Machine-learning estimates, not calculations

We ran ML-estimated r2SCAN+rVV10 on P63mc CdS(10-10) on P-3m1 SrZn2P2(0001) and found that its work of separation (WoS) is 0.95 J/m². When Pb(111) bonded to WSi2(101) is calculated with ML-estimated r2SCAN+rVV10 (remark: this method has passed no lab check, and failed one on pairs that react), the interfacial cleavage energy is 1.45 J/m². When Ti6O(0001) on Cu3Au(111) is calculated with ML-estimated r2SCAN+rVV10, the work of separation (WoS) is 4.02 J/m². We ran ML-estimated r2SCAN+rVV10 on LiGa(111) on AlSb(111)A (remark: this method failed a lab check: work of separation) and found that its work of separation (WoS) is 1.32 J/m². When Ta2N(10-10) on TaON(100) is calculated with ML-estimated r2SCAN+rVV10 (remark: this method failed a lab check: work of separation), the work of separation (WoS) is 3.06 J/m². We ran ML-estimated r2SCAN+rVV10 on LaPd3(111) on YZn(111) and found that its work of separation (WoS) is 2.55 J/m². We ran ML-estimated r2SCAN+rVV10 on V3Si(100) on NaI(100) (remark: this method failed a lab check: work of separation) and found that its work of separation (WoS) is 0.95 J/m². When Ni3S2(10-11) on SnF4(001) is calculated with ML-estimated r2SCAN+rVV10 (remark: this method failed a lab check: work of separation), the work of separation (WoS) is 0.66 J/m².